Machine-learning estimates for possibly hypothetical materials (not calculations)

hexagonal Sr2VO6H3 [P-62m], strontium self-interstitial
functional: ML-r²SCAN with HSE06 band edges
remark: further charges may be stable
transition level ε(+/0) measured from the VBM: 4.17 eV